{"formula": "NiSi2(111)–1L GaTe interface", "xc": "ML-r²SCAN+rVV10", "energy per unit area to separate the interface into unrelaxed slabs [J/m^2]": 0.31}
{"formula": "Sc2Ru5GeSi2", "sg": "No. 127", "case": "(100)-oriented surface", "xc": "ML-DFT-r2SCAN", "surface energy [J/m^2]": 2.30}